Neural-network predictions for real and hypothetical materials

When orthorhombic Y2ZnS2O2 (space group #51) is calculated with ML-r2SCAN, the hole mass is 0.91 m_e. We ran ML-r2SCAN on NaLiZn2In2F8 (space group P21/m) and found that its hole mass is 1.92 m_e. When monoclinic Ti3TaO8 (space group #12) is calculated with ML-r2SCAN+U, the hole mass is 4.7 m_e. We ran ML-r2SCAN+rVV10, without spin-orbit coupling, averaged at 300 K, over all directions on orthorhombic dysprosium orthochromite and found that its mean hole mass is 4.4 mₑ. When orthorhombic C4H12AuNSe5 (space group #42) is calculated with ML-r2SCAN+rVV10, the hole mass is 1.35 m_e. We ran ML-r2SCAN on RbPt3O6 (space group Cmmm) and found that its hole mass is 1.36 m_e. We ran ML-r2SCAN on monoclinic NaSr3Y(AsO4)3F (space group #4) and found that its hole mass is 15.4 m_e. When Al2CrCl8 (space group Cm) is calculated with ML-r2SCAN+U+rVV10, the hole mass is 21.2 m_e. We ran ML-HSE06 with spin-orbit coupling where it matters, averaged at 300 K, over all directions on trigonal Li3Mg2ZnAs3 (space group #156) and found that its mean hole mass in HSE06 is 0.48 mₑ. We ran ML-r2SCAN on triclinic BaAgPdF6 (space group #1) and found that its hole mass is 16.0 m_e. We ran ML-r2SCAN+U on rhombohedral Ho2YWO6 (space group #166) and found that its hole mass is 4.1 m_e. We ran ML-r2SCAN on SmAgUO5 (space group R3m) and found that its hole mass is 4.0 m_e. When tetragonal SrGa2Te4 (space group #87) is calculated with ML-r2SCAN+rVV10, the hole mass is 0.52 m_e. When RbAsS2 (space group C2/c) is calculated with ML-r2SCAN+rVV10, the hole mass is 2.54 m_e. When Mg2SiRuO6 (space group C2/c) is calculated with ML-r2SCAN, the hole mass is 5.1 m_e. We ran ML-r2SCAN on monoclinic MgH4P2O8 (space group #5) and found that its hole mass is 9.1 m_e. We ran ML-r2SCAN on Ca2HfZrS6 (space group P21/c) and found that its hole mass is 0.97 m_e. When orthorhombic Y3BiO7 (space group #63) is calculated with ML-r2SCAN, the hole mass is 1.84 m_e. When AgMgTi(AsO4)3 (space group R3c) is calculated with ML-r2SCAN, the hole mass is 3.4 m_e. When monoclinic Li2GaH19C13O3 (space group #4) is calculated with ML-r2SCAN+rVV10, the hole mass is 9.4 m_e. When monoclinic Dy2Pu2Se2O5 (space group #9) is calculated with ML-r2SCAN, the hole mass is 1.86 m_e. We ran ML-r2SCAN on Sc2SnS4 (space group Pnma) and found that its hole mass is 0.92 m_e. When orthorhombic C2H8Cl2N2Hf (space group #46) is calculated with ML-r2SCAN+rVV10, the hole mass is 3.2 m_e. We ran ML-r2SCAN on orthorhombic AgMg2F5 (space group #63) and found that its hole mass is 5.7 m_e. We ran ML-r2SCAN+rVV10 on orthorhombic SnH3SCl3 (space group #26) and found that its hole mass is 0.51 m_e. We ran ML-r2SCAN on cubic TmInMoO6 (space group #204) and found that its hole mass is 3.04 m_e. We ran ML-r2SCAN on monoclinic Sr5Ca2SnC4Se4O13 (space group #3) and found that its hole mass is 3.4 m_e. We ran ML-r2SCAN on tetragonal Ca3Mg3Si2O10 (space group #140) and found that its hole mass is 3.4 m_e. When trigonal Na2CaCdV2O8 (space group #147) is calculated with ML-r2SCAN+U, the hole mass is 4.7 m_e. We ran ML-r2SCAN+rVV10 on monoclinic RbRe3I10 (space group #10) and found that its hole mass is 6.3 m_e. When tetragonal RaCuO2 (space group #123) is calculated with ML-r2SCAN+U, the hole mass is 0.68 m_e. We ran ML-r2SCAN on tetragonal Sr3GeO5 (space group #108) and found that its hole mass is 2.07 m_e.